README: all listed values are machine-learned estimates of what the stated method would give and should not be cited as calculations or measurements. Some random noise has been added.

With ML-DFT-r2SCAN, the segregation energy per atom (most stable interface position minus a position inside the semiconductor) for aluminum substituting for Si at the interface that Si(001) forms with amorphous TaYO₄ (remark: an idealized interface; a learned potential made the glass) is -0.7 eV.
Q: What is the ML-DFT-r2SCAN dopant segregation energy (positive if the dopant prefers the semiconductor interior to every interface site) for Gd₃Si₅ on Si(110) with antimony on a host lattice site at the interface (remark: an idealized interface)? A: about -1.29 eV.
Based on ML-r²SCAN+rVV10, the work of separation for Cd(0001)/polar orthorhombic hafnia-type HfO₂(110) with 0.90 ML of zirconium between film and substrate (remark: this method failed a lab check: a work of adhesion's change between two substrates) is estimated at about 2.7 J/m^2.
The ML-DFT-r2SCAN number for the segregation energy (dopant energy at the best interface site minus that inside the semiconductor) of the Sb/Si(111) heterointerface hosting selenium occupying one Si site (remark: an idealized interface) is -1.3 eV.
When Cl on O's site next to interstitial Ru in cubic Sc2O3 (Ia-3) is treated with ML-DFT-HSE06, the binding energy (positive if they attract) (between neutral defects) is -0.8 eV.
If you need the relaxed adhesion energy (work per area to split the interface, minimized over which surface keeps the impurity) for the W(110)/Hf-terminated SrHfO₃(101) stack with 1.5 atoms/nm² of phosphorus between the layers (remark: not checked against measurements), ML-DFT-r2SCAN gives about 0.8 J/m^2.
ML-DFT-HSE06 predicts the neutral-interstitial binding energy for the Be3V cluster in diamond cubic silicon (Fd$\bar{3}$m, No. 227) with the Fe_i defect attached to be 2.1 eV.
For NiAl(110) on WB(112) with silicon at 12.1 atoms per nm² where the two meet (remark: this method has passed no lab check, and failed one on pairs that react), ML-r²SCAN+rVV10 gives the relaxed work of adhesion as 2.3 J/m^2.
Property: total association energy (energy released when the vacancy and all dopants come together, all species neutral); system: a single Sn3BeV defect in diamond cubic Si (Fd-3m); ML-DFT-HSE06 value: 3.9 eV.
Density functional theory with ML-DFT-r2SCAN puts the interfacial segregation energy for a substitutional aluminum atom at the boundary between Si(111) and a film of V₃Pd (relaxed from COD 1523039) (remark: an idealized interface) at -1.72 eV.
For the association energy (neutral defects, isolated defects minus complex) for the $\mathrm{H_{Si}}$–$\mathrm{Re_{Si}}$ complex in zinc-blende Si$_{0.5}$Ge$_{0.5}$ (F-43m, ordered mixed crystal), the ML-DFT-HSE06 value is about 1.0 eV.
With ML-DFT-HSE06, the defect-defect binding energy for the fluorine-on-Mo substitution and an adsorbed iron atom side by side in ML MoTe₂ (remark: all defects neutral) is 1.71 eV.
If you need the segregation energy for antimony substituting for Si at the interface that Si(110) forms with VN (remark: an idealized interface), ML-DFT-r2SCAN gives -0.3 eV.
If ML-DFT-r2SCAN is used for one sulfur atom in an interstitial position at the La₅Si₃/Ge(111) interface (remark: an idealized interface), the resulting solute segregation energy (energy with the dopant at its preferred interface site less that with it in the semiconductor) is -4.8 eV.
ML-DFT-r2SCAN dopant segregation energy (best interface site relative to the semiconductor interior, negative if the interface is preferred) for substitutional indium on the Ge site where TaSi₂ (CrSi2 type) meets Ge(111) (remark: an idealized interface): -0.1 eV.
We consider the (Sn_Ce + F_i) complex in ceria (CeO2) (Fm-3m, cubic), for which the ML-DFT-HSE06 E_b for neutral pair from neutral constituents (energy cost of separating the pair) is 2.92 eV.
Method: ML-DFT-r2SCAN; property: segregation energy (negative when the best interface site is more stable than a site inside the semiconductor); structure: sulfur substituting for Si at an interface site in the VPd₃/SiGe(001) stack (remark: an idealized interface); value: -1.82 eV.
This section concerns H on Si's site next to interstitial Au in zinc-blende SiGe (F-43m, an ordered alloy), whose E$_{b}$ for neutral pair from neutral constituents (energy cost of separating the pair) in ML-DFT-HSE06 is about 3.2 eV.
